Estimated by a model fitted to DFT

Formula & Symmetry & Case & Theory & Remark & Result \\
\hline
monoclinic ZrO2 & - & O interstitial in the first coordination shell of F occupying one O site & ML-HSE06 & shallow levels aren't counted & transition level above valence band (+1/-1) 1.95 eV \\
GaSb & F-43m & Pd_int(+1), zinc-blende & ML-predicted r2SCAN & - & hopping barrier for long-range diffusion 0.32 eV \\